Estimates, from a fitted model

For each compound: ML-estimated band-gap energy [electron volts]; ML-estimated melting point [K]; ML-estimated high-frequency dielectric constant
Bi$_2$GdO$_4$F (P4/mmm) 2.58 1486 5.0
CdNi$_2$TeS$_6$ 1.19 988 8.7
Ce3Zn3Sb2P5O13 2.25 1470 4.18
In4CdP4Te 1.03 1231 9.8
DyLiSe$_2$ 2.68 1693 5.8
Cd$_{0.76}$Zn$_{0.24}$O 2.51 1539 5.1
Ge$_{0.95}$Sn$_{0.05}$O 2.40 948 5.8
K0.1Cs0.9YbMnO3 2.75 1646 3.86
Zr0.06Hf0.94Se2 1.16 1682 8.8
Ca$_4$Bi$_{5.52}$Dy$_{0.48}$O$_{13}$ 3.20 1368 4.83
RuS0.38O1.52 1.34 1634 9.7
K$_{1.92}$Rb$_{0.08}$Cd$_2$Te$_3$ 2.08 1013 5.7
Hg$_3$FeS$_4$Cl 1.63 933 6.7
GeB$_2$(SN)$_2$ (C2/m) 3.35 1082 4.45
Ba$_4$Sb$_3$S$_8$I 2.06 1241 6.1
Ba4.6Ca0.4Sb3 0.86 1521 9.6
RbBaTbTe$_3$ 2.20 1508 5.7
As0.6P0.4 0.21 885 13.3
MnCu$_3$Bi$_2$S$_7$ 0.69 980 11.8
Fe$_2$S$_{2.4}$W$_{0.6}$O$_8$ (P6$_3$mc) 2.56 987 3.34
BaAg0.96Na0.04B3S6 2.81 1001 4.52
AgSi(AsS$_3$)$_2$ 2.13 788 7.0
BaSmNaSe$_3$ 2.74 1559 5.3
Sr$_6$Er$_2$Ir$_4$O$_{17}$ 0.62 1957 6.1
RbBi(ReO$_3$)$_2$ 0.75 1475 7.5
Zn$_2$Bi$_3$I 0.73 660 12.7
Al$_3$GdSc$_4$O$_{12}$ 6.35 2177 3.91
Sb$_2$Te$_{2.65}$S$_{0.35}$ (R$\bar{3}$m) 0.35 842 42.8
As$_{1.9}$CaP$_{0.1}$Zn$_2$ 1.25 1486 10.6
Li$_2$Al$_2$SiSe$_6$ 3.62 1105 4.99
CrBi1.7Ho0.3I2O11 2.50 927 4.90
EuSm2O4 2.42 2296 4.43